Estimates, from a fitted model

Table. ML-estimated E_g [electron volts].
SnBi3.1Sb0.9Te7: 0.21
Cd0.25Sr0.75F2: 8.23
SnNa2MgS4: 2.85
Sr2Ge0.11Si0.89: 1.09
Mg2SrP2: 2.09
GdCsSe6: 1.48
SeS2: 2.21
IrSm3O7: 0.66
Ce0.96Tb0.04O2: 3.18
CsGdFeO3 (Cmcm): 2.46
BiI0.2Br0.8: 0.24
Sr3N0.874Br0.046O0.06Sb: 1.17
Ru2HfSi: 0.38
LiH3C3BrN3O3 (R3m): 5.19
Na0.96K0.04I: 5.73
TbKS4: 2.42